These calculated values have been blurred a little, so none is exact.

Going by approximate HSE06, the transition level above valence band (0/-1) for Hf on Al's site next to Hf on Al's site in wurtzite AlN (P63mc) should be about 5.45 eV.
If approximate r2SCAN is used for the hafnium–tungsten complex (Hf$_{In}$–W$_{In}$) in IGZO (InGaZnO$_{4}$) (P2/m, No. 10, long-range-ordered alloy) (remark: Hf_In–W_In(+4) may not be converged), the resulting transition level above valence band (+4/+3) is about 1.27 eV.
Approximate r2SCAN with HSE06 band edges | Ge(110) with a GdSi$_{2}$ overlayer (remark: 4f levels left out) | hole barrier | -0.03 eV
For the gallium–tantalum complex (Ga$_{Zr}$–Ta$_{Zr}$) in m-zirconia, approximate HSE06 gives the binding energy (positive if they attract) (Ga_Zr(-1) + Ta_Zr(+1) → Ga_Zr–Ta_Zr(0)) as about 0.30 eV.
The value we adopt for the approximate r2SCAN+rVV10 with HSE06 band edges electron barrier from the lower sheet into the upper of 1L-Mo$_{x}$W$_{1-x}$Te$_{2}$ (x = 0.75)/1L-WS$_{2}$ is about 0.16 eV.
Approximate HSE06 predicts the top of the highest hop in which the guest moves for the sulfur–vacancy pair moving on the phosphorus sublattice in gallium phosphide (GaP) (2+ charge state) (remark: The guest and the vacancy have formal charges of one sign, so they may repel, and be kept together only by the definition) to be 1.94 eV.
The approximate r2SCAN (VASP, on a learned potential's structure, coarse mesh) functional places the segregation energy per defect for a Σ11(113) grain boundary in Mo with C in hole 2 at about -1.69 eV.
The approximate PBE0 functional places the binding energy (positive if they attract) (Al_Zr(-1) + N_O(+2) → Al_Zr–N_O(+1)) for Al on Zr's site next to N on O's site in HfZrO4 (Pc, an ordered alloy) at about 1.5 eV.
For reference, the approximate r2SCAN+rVV10 with HSE06 band edges conduction offset (film less substrate) for F$\bar{4}$3m InP(110) deposited on I$\bar{4}$2d ZnGeAs$_{2}$(101) is 0.1 eV.
According to approximate r2SCAN, the segregation energy (from the interior of AlN) for substitutional Cd on the Al or Ga site at the AlN/GaN(0001) heterointerface (areal density 2.85 × 10¹⁴ cm⁻²) equals about -0.11 eV.
With approximate r2SCAN, the migration barrier (along [0 1 0]) for helium interstitial migration in gallium oxide (Ga$_{2}$O$_{3}$) (C2/m, No. 12, β-phase, neutral charge state) is about 1.19 eV.
For Li on Mg's site next to Na on Mg's site in MgO (Fm-3m), approximate HSE06 gives the binding energy (positive if they attract) (between neutral defects) as about 0.5 eV.
